# A fitted model's guesses for real and hypothetical materials

At the ML-r²SCAN level, AlGaN₂(10-10) contacted by PtSn₄ shows an areal energy density of the interface of 1.64 J/m2. According to ML-r²SCAN, SiGe(110) contacted by ZrB₁₂ has an areal energy density of the interface of 1.37 J/m2. At the ML-r²SCAN level, Sc3CoC4 on BeTe(001) shows an areal energy density of the interface of -0.06 J/m2. At the ML-r²SCAN level, H-terminated diamond(111) contacted by YPt₂ shows an areal energy density of the interface of 0.26 J/m2. At the ML-r²SCAN level, CdS(0001) contacted by Au₃Cu shows an areal energy density of the interface of 0.62 J/m2. According to ML-r²SCAN, InGaP₂(110) contacted by VIr has an areal energy density of the interface of 0.85 J/m2. At the ML-r²SCAN level, BP(110) contacted by VPd₂ shows an areal energy density of the interface of 1.20 J/m2. At the ML-r²SCAN level, Si(001) contacted by MoP, with interfacial Pt shows an areal energy density of the interface of 0.98 J/m2. According to ML-r²SCAN, In₂AsP(001) contacted by ZrC has an areal energy density of the interface of 0.24 J/m2. According to ML-r²SCAN, AlSb(001) contacted by PtGa₂ has an areal energy density of the interface of 0.46 J/m2. At the ML-r²SCAN level, AlGaAs₂(001) contacted by HfSi shows an areal energy density of the interface of 0.93 J/m2. According to ML-r²SCAN, InGaP₂(001) contacted by Cd has an areal energy density of the interface of 0.49 J/m2. According to ML-r²SCAN, GaN(000-1) contacted by MoN has an areal energy density of the interface of -2.00 J/m2. At the ML-r²SCAN level, MoNi4 on O-terminated diamond(110) shows an areal energy density of the interface of 0.85 J/m2. According to ML-r²SCAN, GaN(0001) contacted by Mg has an areal energy density of the interface of -0.52 J/m2. At the ML-r²SCAN level, Ge(111) contacted by PtGe shows an areal energy density of the interface of 0.65 J/m2.